The following values are all machine-learning estimates of the named functional's results, rather than calculations or measurements. Some random noise has been added.

For the Ta(110)/bixbyite-type Sc2O3(110) interface after the addition of boron at 0.33 monolayer coverage (remark: not checked against measurements), the work of separation after relaxation expected from estimated r2SCAN is about 1.7 J/m².
Estimated r2SCAN puts the interface segregation energy for the Ca/Si(100) interface with tellurium substituting for Si (remark: an idealized interface) at -4.3 eV.
[estimated HSE06] The binding energy (positive if they attract) (between neutral defects) for the vanadium interstitial neighboring zirconium-site molybdenum in monoclinic O2Zr (P21/c, #14) is 4.5 eV.
For substitutional sulfur on the Si site sitting between the La film and the Si(110) surface (remark: an idealized interface), estimated r2SCAN gives the interface segregation energy as -4.4 eV.
Estimated r2SCAN puts the segregation energy (final minus initial energy as the dopant leaves the semiconductor interior for the best interface site) for the YGe/SiGe(100) interface with a single tungsten interstitial (remark: an idealized interface) at about -2.1 eV.
For one sodium atom in an interstitial position at the junction of Y2In (relaxed from COD 1539401) and Si(100) (remark: an idealized interface), the bulk-to-interface transfer energy (dopant energy at the best interface site minus that in the semiconductor) at the estimated r2SCAN level of theory is -0.8 eV.
Method: estimated r2SCAN; property: relaxed interfacial work of separation; structure: the K(110)/calcium hexaboride-type LaB6(111) boundary decorated with aluminum impurities at 6.0e14 cm⁻² (remark: not checked against measurements); value: 0.7 J/m².
Estimated binding energy (positive if they attract) (between neutral defects) for a Cu_Si-Mn_Si pair in Si (estimated HSE06): 0.6 eV.
Question: For Na on B's site next to S on N's site in BN (F-43m), what is the Eb (positive = bound) for neutral pair from neutral constituents in estimated HSE06? Answer: 4.04 eV.
Evaluating the segregation energy (energy change on moving the dopant from inside the semiconductor to its most stable interface site) for an interstitial lithium atom at the interface that SiGe3(001) forms with ZrN0.19O1.71 (remark: an idealized interface; a learned potential made the glass) with estimated r2SCAN gives -2.06 eV.
What does estimated HSE06 give for the pairing energy (neutral defects, positive = bound) of nitrogen on the germanium site paired with phosphorus on the germanium site in zinc-blende Si0.5Ge0.5 (alloy with ordered site occupancy)? about 1.0 eV.
The predicted work of separation (relaxed separated slabs minus the joined interface, per unit area, with the impurity on its preferred side) for the Ag(111)/Ti-terminated 211 MAX-type Ti2SC(0001) interface after the addition of 8.1e14 atoms/cm² of magnesium (remark: not checked against measurements), using estimated r2SCAN, is about 2.15 J/m².
Evaluating the E_bind (positive means attraction) for neutral defects for the Ta-Mg pair (Ta_In–Mg_In) in bixbyite In2O3 with estimated HSE06 gives 3.0 eV.
